compound  functional  remark  n-type barrier height [eV]
P4/mmm CoPt(001) on P-43m Cu3TaS4(110)  ML-r²SCAN+rVV10 with HSE06 band edges  this method failed a lab check  1.22